Properties predicted by machine learning for possibly hypothetical materials

Q: What does ML-r2SCAN+rVV10 give for the (012) face of C₂₇H₂₆O₅S [P1, #1]?
A: The ionization energy is 5.45 eV.

Q: What does ML-DFT (r2SCAN) give for the (010) face of CaFeOSe [Cmc2₁, #36]?
A: The ionization energy is 3.59 eV.

Q: What does ML-DFT (PBEsol) give for the (213̄) face of C₉H₁₇B₉FeO₂ [P1̄, #2]?
A: The ionization energy is 4.95 eV.

Task: estimate the ML-DFT (r2SCAN) result for the (111̄) face of CsHBrF [Pm, #6].
Answer: ionization energy 6.31 eV

Q: What does ML-DFT (r2SCAN) give for the (100) surface of Pb3HfO8 [P-421m]?
A: The ionization energy is 7.46 eV.

Q: What does ML-r2SCAN+D4 give for the (100) face of Bi₂OS₂ [C2/m, #12]?
A: The ionization energy is 5.51 eV.

Q: What does ML-DFT (r2SCAN) give for the (21̄1̄3) face of CaAg₂(CO₃)₂ [R3̄, #148]?
A: The ionization energy is 5.45 eV.

Q: What does ML-DFT (r2SCAN) give for the (102) face of MgB₂SiP₄ [I4̄2m, #121]?
A: The ionization energy is 5.28 eV.

Task: estimate the ML-r2SCAN+rVV10 result for the (0001) face of RbYCdCl₆ [P3̄1c, #163].
Answer: ionization energy 6.74 eV

Q: What does ML-r2SCAN+rVV10 give for the (100) face of Cs₂MgS₃ [C2/m, #12]?
A: The ionization energy is 3.69 eV.

Q: What does ML-r2SCAN+rVV10 give for the (001) surface of K2CuVSe4 [Fddd]?
A: The ionization energy is 4.43 eV.

Q: What does ML-DFT (r2SCAN) give for the (100) face of Sn₂MnBS₄ [I4̄, #82]?
A: The ionization energy is 5.25 eV.

Q: What does ML-r2SCAN+rVV10 give for the (10-11) surface of NaYTe2 [R-3m]?
A: The ionization energy is 4.92 eV.

Task: estimate the ML-r2SCAN+U result for the (010) face of LiMgNbO₄ [Cmcm, #63].
Answer: ionization energy 7.89 eV

Task: estimate the ML-DFT (r2SCAN) result for the (112̄0) face of ZnBe₃Se₄ [R3m, #160].
Answer: ionization energy 6.00 eV

Q: What does ML-DFT (r2SCAN) give for the (100) surface of GaTi4NbO12 [Fdd2]?
A: The ionization energy is 7.72 eV.

Q: What does ML-DFT (r2SCAN) give for the (100) surface of Na2ZrTe3 [P21/c]?
A: The ionization energy is 3.45 eV.

Q: What does ML-DFT (r2SCAN) give for the (001) face of RbKNa₂Li₁₂Si₄O₁₆ [I4/m, #87]?
A: The ionization energy is 4.70 eV.

Task: estimate the ML-DFT (r2SCAN) result for the (110) face of Ba₃Mg₇Bi₂F₂₆ [P4₂/mnm, #136].
Answer: ionization energy 7.73 eV

Q: What does ML-DFT (r2SCAN) give for the (321̄) face of M′-type samarium tantalate (remark: 4f levels left out)?
A: The ionization energy is 7.08 eV.

Task: estimate the ML-DFT (r2SCAN) result for the (110) face of ZnGa₂SiP₄ [I4̄2m, #121].
Answer: ionization energy 5.68 eV

Task: estimate the ML-DFT (PBEsol) result for the (011) surface of Na2SiO3 [P212121].
Answer: ionization energy 4.46 eV

Q: What does ML-DFT (r2SCAN) give for the (100) face of Na₃CuTa₄O₁₂ [P4̄m2, #115]?
A: The ionization energy is 3.51 eV.

Task: estimate the ML-DFT (r2SCAN) result for the (101̄) face of BaBi₂Te₄ [C2/c, #15].
Answer: ionization energy 5.07 eV

Q: What does ML-DFT (r2SCAN) give for the (101̄) face of Ta₂O₃(TeO₃)₂ [P2₁/c, #14]?
A: The ionization energy is 6.85 eV.

Q: What does ML-r2SCAN+rVV10 give for the (211) face of Fr₂CaH₄ [Fd3̄m, #227]?
A: The ionization energy is 3.80 eV.

Task: estimate the ML-r2SCAN+rVV10 result for the (110) face of tin(II) telluride [Pnma, #62].
Answer: ionization energy 4.58 eV

Q: What does ML-DFT (r2SCAN) give for the (100) face of AlCr₃Cd₄In₄Te₁₆ [P2₁, #4]?
A: The ionization energy is 5.18 eV.

Q: What does ML-r2SCAN+rVV10 give for the (001) face of K₆Zn₃SeS₈ [I4̄m2, #119]?
A: The ionization energy is 3.31 eV.

Task: estimate the ML-r2SCAN+rVV10 result for the (100) face of SrCaSn [Pnma, #62].
Answer: ionization energy 2.39 eV

Q: What does ML-DFT (r2SCAN) give for the (110) surface of Sn4GeNI [I-4]?
A: The ionization energy is 4.61 eV.

Q: What does ML-DFT (r2SCAN) give for the (010) surface of LaTb3Ta12O36 [Cm] (remark: 4f levels left out)?
A: The ionization energy is 6.90 eV.